Machine-learning estimates, not calculations

surrogate HSE run on 4H-SiC, complex formed by substitutional Sc on the C site and a Co interstitial defect (Sc(C)–Co(i)) (remark: shallow levels aren't counted) finished: transition level above valence band (+4/+2) = 0.12 eV
surrogate HSE run on o-HfO2 (Pca2_1), hafnium divacancy (V(Hf)–V(Hf)) finished: binding energy (positive if they attract) (v_Hf(-1) + v_Hf(0) → v_Hf–v_Hf(-1)) = 1.49 eV
ML-predicted HSE run on α-Al2O3 (R-3c), vacancy of Al next to interstitial O finished: binding energy (positive if they attract) (between neutral defects) = 2.57 eV